# Estimates from a network trained on simulations (not first-principles results)

Calculations on Sr4Ta2Ga2S9O3 (P1) with ML-HSE yield a high-frequency dielectric constant of 4.9.
Calculations on SrBeCr(PO4)2 (P-1) with ML-r2SCAN+U and HSE06 yield a high-frequency dielectric constant of 2.8.
Calculations on a neutral missing Li atom in LiTlSn3P8O25 (P-1) (under lithium-rich conditions) with ML-r²SCAN yield a defect formation energy of 4.6 eV.
With ML-HSE06 + spin-orbit coupling, we obtain for the interface of In0.5Ga0.5P0.4375Sb0.5625 with Hg0.125Cd0.6875Mg0.1875Se, pseudomorphic on InAs(001) (remark: this method failed a lab check) a barrier height for electrons going from In0.5Ga0.5P0.4375Sb0.5625 to Hg0.125Cd0.6875Mg0.1875Se of -0.3 eV.
Calculations on amorphous Zn-Ge-Al-O (cation ratio Zn:Ge:Al = 69:23:8) with ML-r2SCAN+rVV10 (remark: a learned potential made the glass) yield a density of 5.0 g/cc.
With ML-r²SCAN, we obtain for Ge/Be site exchange in Be10Ge6Pt3Rh8 (P2_1/m) (charge: 0) a formation energy of a close antisite pair of 0.6 eV.
With ML-r²SCAN, we obtain for the (001) surface plane of Ba2NiRh2 (Immm) a surface energy σ of 0.5 J/m2.
With ML-r²SCAN, we obtain for YCu2 deposited on 4H-SiC (0001) an interface energy E_int of 1.2 J/m2.
With ML-r²SCAN, we obtain for Zn7BeTeS7 (P3m1) a predicted band-gap energy of 1.6 eV.
With an ML model of a learned potential, we obtain for amorphous Al64Se29Ti7 oxide a density of 3.3 g/cc.
Calculations on amorphous Zr-Al-La-O (cation ratio Zr:Al:La = 44:37:19) with ML-r2SCAN+rVV10 (remark: a learned potential made the glass) yield a tensile modulus of 123 GPa.
Calculations on the (111) surface of RuIr3Sn8 (Pm-3m) with ML-r²SCAN yield a surface energy σ of 0.8 J/m2.